{"formula": "monoclinic Gd5O4(TeO3)2Cl3", "sg": "C2/m", "xc": "ML-r2SCAN", "ionic permittivity": 16.5}
{"formula": "tetragonal Na2Cu2O3", "sg": "I41/amd", "xc": "ML-r²SCAN and PBEsol+U", "ionic permittivity": 3.75}
{"formula": "Fe(GeH4N2S)2(SGeN)2", "sg": "P-1", "xc": "ML-r²SCAN+rVV10 and HSE06", "ionic permittivity": 2.79}
{"formula": "orthorhombic Ca4Sn3O10", "sg": "Cmce", "xc": "ML-r2SCAN", "ionic permittivity": 12.5}
{"formula": "Sr2Co(AsO4)2", "sg": "P-1", "xc": "ML-r²SCAN+U and HSE06", "ionic permittivity": 6.1}
{"formula": "rhombohedral CaHI", "sg": "R-3c", "xc": "ML-r²SCAN and r²SCAN+rVV10", "ionic permittivity": 3.76}
{"formula": "triclinic Na2Mo2S7", "sg": "P-1", "xc": "ML-r2SCAN", "ionic permittivity": 3.90}
{"formula": "CaScO(BO3)", "sg": "Pnma", "xc": "ML-r2SCAN", "ionic permittivity": 9.0}
{"formula": "AuO", "sg": "I41/a", "xc": "ML-r2SCAN", "ionic permittivity": 1.21}
{"formula": "rhombohedral Zn3Ga3Cu3SiGeS10", "sg": "R-3m", "xc": "ML-r2SCAN", "ionic permittivity": 6.6}
{"formula": "triclinic Ba2CoF3", "sg": "P-1", "xc": "ML-r2SCAN", "ionic permittivity": 8.2}
{"formula": "orthorhombic ZnMn2F6", "sg": "Pmmn", "xc": "ML-r²SCAN+U and HSE06", "ionic permittivity": 5.2}
{"formula": "tetragonal ZnIrSbO6", "sg": "P42nm", "xc": "ML-r2SCAN", "ionic permittivity": 9.8}
{"formula": "hexagonal La3MgInS7", "sg": "P63", "xc": "ML-r2SCAN", "ionic permittivity": 11.5}
{"formula": "triclinic Ca4MgGa2Si3O14", "sg": "P1", "xc": "ML-r2SCAN", "ionic permittivity": 8.8}
{"formula": "rhombohedral K3Al3Sb2", "sg": "R-3m", "xc": "ML-r²SCAN and r²SCAN+rVV10", "ionic permittivity": 3.53}
{"formula": "cubic Ba4Ga6O13", "sg": "I-43m", "xc": "ML-r²SCAN and HSE06", "ionic permittivity": 6.9}
{"formula": "rhombohedral GdAgO3", "sg": "R-3c", "xc": "ML-r²SCAN and HSE06", "ionic permittivity": 17.5}
{"formula": "Sr3Sc2InMoO9", "sg": "R3", "xc": "ML-r2SCAN", "ionic permittivity": 17.0}
{"formula": "orthorhombic Sr2Hf3O8", "sg": "P212121", "xc": "ML-r2SCAN", "ionic permittivity": 12.4}
{"formula": "monoclinic Fr2V4CrInO14", "sg": "P2/c", "xc": "ML-r²SCAN+U and HSE06", "ionic permittivity": 6.0}
{"formula": "orthorhombic W2O5I2", "sg": "Fmm2", "xc": "ML-r2SCAN", "ionic permittivity": 10.2}
{"formula": "monoclinic Tl2MnZr2Se6", "sg": "P21/m", "xc": "ML-r²SCAN and r²SCAN+rVV10", "ionic permittivity": 23.1}
{"formula": "Cs2AgPO4", "sg": "Cmc21", "xc": "ML-r2SCAN", "ionic permittivity": 4.44}